These calculated values have been blurred a little, so none is exact

Within approximate HSE06, the first-neighbour pair formed by Sb on the Si sublattice and one F atom in an interstitial position in diamond cubic Si is found to have an equilibrium binding energy at the conduction band's bottom of 0.63 eV.

Within approximate HSE06, Zr on Hf's site next to a vacancy of Hf in polar orthorhombic HfO2 (remark: Zr_Hf–v_Hf(0) has rearranged away from the named sites; the host may rearrange around Zr_Hf–v_Hf(0); the host may rearrange around Zr_Hf–v_Hf(-1); Zr_Hf–v_Hf can rearrange into a lower defect) is found to have a position of the 0/-1 level above the VBM of 1.78 eV.

Cd substituting for Ga next to a missing Ga atom in hexagonal GaN was studied in approximate HSE06 (remark: Cd_Ga–v_Ga(0) can rearrange into a lower defect; the host may rearrange around Cd_Ga–v_Ga(0); Cd_Ga–v_Ga can rearrange into a lower defect), where its binding energy of the complex formed via Cd_Ga(-1) + v_Ga(+1) → Cd_Ga–v_Ga(0) equals 1.31 eV.

The nearest-neighbour pair of substitutional Mg on the Si site and Al at a site normally held by Si in 4H-SiC (P63mc) was studied in approximate HSE06, where its thermodynamic 0/-1 level above the valence band equals 0.36 eV.

Within approximate HSE06, C at a site normally held by N adjacent to one Ca atom in place of a host Al atom in wurtzite AlN is found to have a complex binding energy for total charge -2 of -1.26 eV.

The Al_Hf-C_O complex in Hf0.5Zr0.5O2 in hafnia's polar orthorhombic form, with Hf and Zr in alternate (001) planes was studied in approximate HSE06, where its +3/0 level below the conduction band minimum equals 2.28 eV.

A nearest-neighbor pair of zirconium substituting for silicon and a sulfur atom occupying an oxygen site in alpha-quartz SiO2 (P3221) was studied in approximate HSE06 (remark: some electrons of S_O–Zr_Si(-2) may be the host's own), where its association energy for S_O(0) + Zr_Si(-1) + e⁻ → S_O–Zr_Si(-2) equals 1 eV.

Within approximate HSE06, calcium replacing a gallium atom paired with titanium in place of one gallium atom in beta-Ga2O3 (remark: at or just beyond a band edge in HSE06) is found to have a 0/-1 charge-state transition energy above the VBM of 4.43 eV.

Within approximate r2SCAN, the 0 state of interstitial W atoms in zinc-blende ZnS (remark: The program warned of excitonic_instability at the lowest form or on the highest hop, so an electronic state may not be the lowest; At the highest saddle the closed shell isn't the lowest electronic state; If the spin changes on the way, to 4 unpaired electrons, the barrier in r2SCAN could be as low as 0.61 eV; If the spin changes on the way, to 4 unpaired electrons, the barrier in HSE06 could be as low as 0.64 eV; If the spin changes on the way, to 2 unpaired electrons, the barrier in r2SCAN in the smaller cell could be as low as 0.98 eV) is found to have a long-range migration barrier (in all three dimensions) of 1.42 eV.

The O vacancy beside substitutional N on the O sublattice in orthorhombic Si2N2O was studied in approximate HSE06, where its location of ε(+1/0) above the valence band edge equals 1.8 eV.

Within approximate HSE06, the first-neighbour pair formed by N substituting for O and F on the O sublattice in bixbyite In2O3 is found to have a (+2/+1) level measured from the valence band maximum of 1.4 eV.

Ge at an Y site next to an Y vacancy in bixbyite Y2O3 was studied in approximate HSE06 (remark: the host may rearrange around Ge_Y–v_Y(+1)), where its +1/-2 level, VBM-referenced equals 1.5 eV.